formula  symmetry  theory  ferromagnetic stabilization energy relative to the lowest competing magnetic order [meV per magnetic atom]
Mn-Sc-Ir compound MnSc2Ir  Amm2  ML-r2SCAN  -52